{"compound": "hexagonal La2MoPtO7 (10-10) surface", "space_group": "P6_3mc", "system": "from the bulk band edges", "method": "ML-r2SCAN", "ionisation energy [eV]": 4.7}
{"compound": "rhombohedral ScSb3S6 (0001) surface", "space_group": "R-3m", "system": "from the bulk band edges", "method": "ML-r²SCAN+rVV10", "ionisation energy [eV]": 6.1}